{"compound": "monolayer tin monosulfide in contact with antimony(011̄2)", "method": "ML-r2SCAN+rVV10 with HSE06 band edges", "remark": "this method failed a lab check", "electron injection barrier [eV]": 1.06}
{"compound": "ScNiIr₂", "space_group": "Fm3̄m, cubic", "method": "ML-DFT-r2SCAN", "electron-phonon resistivity at 300 K [μΩ-cm]": 20.3}